Surrogate-model predictions

At the ML-r2SCAN+rVV10 level, P42/mnm TaO2(100) on Fm-3m NiSi2(111) shows a work of separation of 1.03 J/m². According to ML-r2SCAN+rVV10, a cubic ScPd₃(100)/rhombohedral Bi₂Te₃(0001) stack (remark: this method failed a lab check: work of separation) has a work of separation of 1.53 J/m². According to ML-r2SCAN+rVV10, a cubic TaN(100)/cubic SrMg(111) stack has a work of separation of 1.82 J/m². According to ML-r2SCAN+rVV10, a cubic perovskite SrMnO₃(110)/rhombohedral CaCN₂(011̄2) stack has a work of separation of 1.02 J/m². At the ML-r2SCAN+rVV10 level, a rhombohedral AlF₃(101̄4)/cubic Tl₂PtCl₆(110) stack shows a work of separation of 0.56 J/m². At the ML-r2SCAN+rVV10 level, a hexagonal Nb₄AlC₃(0001)/tetragonal NaMgAs(001) stack (remark: this method failed a lab check: work of separation) shows a work of separation of 0.76 J/m². According to ML-r2SCAN+rVV10, I4/mcm Co2B(110) on P63/mmc Tc(10-10) has a work of separation of 5.01 J/m². According to ML-r2SCAN+rVV10, a P-AuBr(001)/orthorhombic Ba₂PdF₆(100) stack has a work of separation of 0.17 J/m². At the ML-r2SCAN+rVV10 level, an orthorhombic Ag₂BaSnS₄(010)/rhombohedral Bi₂Se₃(0001) stack shows a work of separation of 0.25 J/m². At the ML-r2SCAN+rVV10 level, a tetragonal MoSi₂(110)/trigonal Co₂AlSi₂(011̄1) stack shows a work of separation of 3.15 J/m². According to ML-r2SCAN+rVV10, a cubic GeTe(100)/hexagonal SrCuAs(101̄0) stack has a work of separation of 0.98 J/m². At the ML-r2SCAN+rVV10 level, an orthorhombic PdSi(111)/cubic CoSi₂(111) stack shows a work of separation of 2.45 J/m². At the ML-r2SCAN+rVV10 level, a hexagonal ZrB₂(101̄1)/cubic HoTe(100) stack shows a work of separation of 1.68 J/m². According to ML-r2SCAN+rVV10, Cmce LaOS(110) on Fm-3m YN(100) has a work of separation of 0.88 J/m². At the ML-r2SCAN+rVV10 level, a monoclinic NbAs₂(001)/bct In(101) stack shows a work of separation of 2 J/m². At the ML-r2SCAN+rVV10 level, a rhombohedral As(0001)/cubic TmMg(110) stack shows a work of separation of 1.97 J/m². According to ML-r2SCAN+rVV10, a Cu3Au-type NbIr₃(110)/monoclinic CuAl(112̄) stack has a work of separation of 4.9 J/m². According to ML-r2SCAN+rVV10, a cubic ZrRu(110)/trigonal Ho₂O₂Se(0001) stack (remark: this method failed a lab check: work of separation) has a work of separation of 2.03 J/m². According to ML-r2SCAN+rVV10, P42/n Nb3Si(100) on Fm-3m SrO(100) (remark: this method failed a lab check: work of separation) has a work of separation of 1.72 J/m². According to ML-r2SCAN+rVV10, an α-W(111)/tetragonal BiOI(001) stack (remark: this method failed a lab check: work of separation) has a work of separation of 0.86 J/m². At the ML-r2SCAN+rVV10 level, a loellingite FeAs₂(001)/hexagonal AlN(101̄0) stack shows a work of separation of 1.75 J/m². At the ML-r2SCAN+rVV10 level, a 413 MAX phase AlTi₄N₃(0001)/hexagonal AlN(101̄0) stack (remark: this method failed a lab check: work of separation) shows a work of separation of 3.64 J/m². At the ML-r2SCAN+rVV10 level, a monoclinic HgCdO₂(100)/tetragonal Sr₃SiO₅(101) stack shows a work of separation of 1.33 J/m². At the ML-r2SCAN+rVV10 level, a cubic ScPt(110)/rhombohedral Ti₅Al₂C₃(0001) stack shows a work of separation of 3.44 J/m².